Estimated by a model fitted to DFT

Q: What does ML-predicted r2SCAN+rVV10 give for Co2FeAl (111) (Fm-3m) on V3Sn (100) (Pm-3n)?
A: The work of separation (WoS) is 5 J m⁻².

Q: What does ML-predicted r2SCAN+rVV10 give for Cmmm Nb5B6(010) on P4/mmm TiAl(001)?
A: The work of separation (WoS) is 4.5 J m⁻².